Mg₂RuAl (110) in P4mm, no. 99 was studied in ML-r²SCAN, where its work function Φ equals 4.0 eV. Within ML-r²SCAN+rVV10 with HSE06 band edges, Ca(111) on SiO2(110) (rutile structure) is found to have a Schottky barrier Φn of 2.7 eV. amorphous Zr79Fe21 at 2.518 g/cm³ was studied in ML-r²SCAN+rVV10 (remark: a learned potential made the glass), where its modulus of elasticity in tension equals 80 GPa. the C-type Gd₂O₃(110)/orthorhombic ScAlN₂(010) [wurtzite (10-10)] heterojunction was studied in ML-r²SCAN+rVV10 with HSE06 band edges (remark: 4f levels left out), where its ΔEv (Gd₂O₃ relative to ScAlN₂) equals -1.9 eV.